Machine-learning estimates, not calculations

surrogate r²SCAN+rVV10 run on F-43m AlAs(111)B with a P6_3/mcm Zr5Si3(0001) overlayer (remark: this method failed a lab check: work of separation) finished: work of separation per unit area = 2.62 J m-2
surrogate r²SCAN+rVV10 run on Pm-3m Cu3Au(110) on P-3m1 Ag2BaS2(0001) (remark: this method failed a lab check: work of separation) finished: work of separation per unit area = 1.78 J m-2
surrogate r²SCAN+rVV10 run on I4/mmm NbPd3(001) with a P6_3/mmc Ti2AlN(0001) overlayer finished: work of separation per unit area = 5.12 J m-2
surrogate r²SCAN+rVV10 run on R-3c IrF3(10-14) with a P-6m2 ZrTe(10-11) overlayer (remark: this method failed a lab check: work of separation) finished: work of separation per unit area = 4.68 J m-2
surrogate r²SCAN+rVV10 run on Fd-3m Bi2Ru2O7(100) with a Fm-3m Au(100) overlayer finished: work of separation per unit area = 1.25 J m-2
surrogate r²SCAN+rVV10 run on Fd-3m Si(100) with a P4_2/mnm V8N(100) overlayer (remark: this method failed a lab check: work of separation) finished: work of separation per unit area = 3.83 J m-2
surrogate r²SCAN+rVV10 run on I-42m V3S(110) with a Pm-3m YPt3(100) overlayer finished: work of separation per unit area = 3.81 J m-2
surrogate r²SCAN+rVV10 run on Pm-3m ScRh3(111) with a P4/mmm NbIr(101) overlayer finished: work of separation per unit area = 4.96 J m-2
surrogate r²SCAN+rVV10 run on P4mm BaTiO3(110) with a Pbam Ca2SnO4(010) overlayer finished: work of separation per unit area = 1.86 J m-2
surrogate r²SCAN+rVV10 run on P-4m2 AlInP2(112) [zincblende (110)] on Pnma MoO3(100) finished: work of separation per unit area = 0.56 J m-2
surrogate r²SCAN+rVV10 run on CaMoO4(112) with a Pd(111) overlayer (remark: this method failed a lab check: a work of adhesion's change between two substrates) finished: interface separation energy = 0.81 J m-2
surrogate r²SCAN+rVV10 run on P63/mmc V2AlC(0001) on P3121 AlAsO4(01-12) (remark: this method failed a lab check: work of separation) finished: work of separation per unit area = 3.58 J m-2
surrogate r²SCAN+rVV10 run on P4/mbm Nb3B2(100) with a P6_3/mmc Cd(10-10) overlayer finished: work of separation per unit area = 2.65 J m-2
surrogate r²SCAN+rVV10 run on Fd-3m Si(111) with a Pm-3m YMg(110) overlayer (remark: this method failed a lab check: work of separation) finished: work of separation per unit area = 2.85 J m-2
surrogate r²SCAN+rVV10 run on Fm-3m Na2Se(111) with a P6/mmm YCu5(0001) overlayer (remark: this method failed a lab check: work of separation) finished: work of separation per unit area = 1.09 J m-2
surrogate r²SCAN+rVV10 run on Fm-3m La(110) on P4/nmm PrOCl(001) (remark: this method failed a lab check: work of separation) finished: work of separation per unit area = 0.59 J m-2
surrogate r²SCAN+rVV10 run on Pnma GeSe(100) on P63/mmc BaAgSb(10-12) finished: work of separation per unit area = 0.73 J m-2
surrogate r²SCAN+rVV10 run on P-3m1 BaMg2Bi2(0001) with a R-3c InF3(01-12) overlayer finished: work of separation per unit area = 1.02 J m-2
surrogate r²SCAN+rVV10 run on P-4m2 AlGaAs2(001) [zincblende (100)] with a P6_422 TaSi2(0001) overlayer (remark: this method failed a lab check: work of separation) finished: work of separation per unit area = 1.76 J m-2
surrogate r²SCAN+rVV10 run on I4/mmm Sr4As2O(001) with a P2_1/m Nb2Se3(10-1) overlayer (remark: this method failed a lab check: work of separation) finished: work of separation per unit area = 0.66 J m-2
surrogate r²SCAN+rVV10 run on Pnma Pt2Ge3(001) on F-43m CuBr(110) (remark: this method failed a lab check: work of separation) finished: work of separation per unit area = 0.69 J m-2
surrogate r²SCAN+rVV10 run on Cmcm TaB(111) with a R-3c Zr3O(10-11) overlayer finished: work of separation per unit area = 3.63 J m-2
surrogate r²SCAN+rVV10 run on Fm-3m LiH(100) with an I4/mcm Hf2Si(001) overlayer (remark: this method failed a lab check: work of separation) finished: work of separation per unit area = 1.4 J m-2
surrogate r²SCAN+rVV10 run on F-43m LiZnN(100) with a P2/c GdTaO4(11-1) overlayer finished: work of separation per unit area = 1.16 J m-2
surrogate r²SCAN+rVV10 run on R-3 CaPdF6(01-12) with a P6_3/mmc Pt2Si3(0001) overlayer (remark: this method failed a lab check: work of separation) finished: work of separation per unit area = 2.59 J m-2
surrogate r²SCAN+rVV10 run on P3_221 SiO2(10-11) with an Im-3m Li(110) overlayer (remark: this method failed a lab check: work of separation) finished: work of separation per unit area = 3.17 J m-2
surrogate r²SCAN+rVV10 run on Fm-3m BaO(100) with an I4_1/amd YSi2(101) overlayer (remark: this method failed a lab check: work of separation) finished: work of separation per unit area = 1.37 J m-2
surrogate r²SCAN+rVV10 run on I4/mmm TiGa3(112) with a C2/c Ta6S(10-1) overlayer finished: work of separation per unit area = 3.23 J m-2
surrogate r²SCAN+rVV10 run on P-4m2 InGaSb2(112) [zincblende (110)] with a P2_1/m TaSe3(001) overlayer (remark: this method failed a lab check: work of separation) finished: work of separation per unit area = 0.4 J m-2
surrogate r²SCAN+rVV10 run on Pm-3m RbCaF3(100) with a P6_3/mmc La(0001) overlayer (remark: this method failed a lab check: work of separation) finished: work of separation per unit area = 0.64 J m-2
surrogate r²SCAN+rVV10 run on Ni(001) on OsB2(210) (ruthenium diboride structure) (remark: this method has passed no lab check, and failed one on pairs that react) finished: interface separation energy = 3.91 J m-2
surrogate r²SCAN+rVV10 run on Pnma PtGe(001) on P-3m1 La2O3(01-11) (remark: this method failed a lab check: work of separation) finished: work of separation per unit area = 1.11 J m-2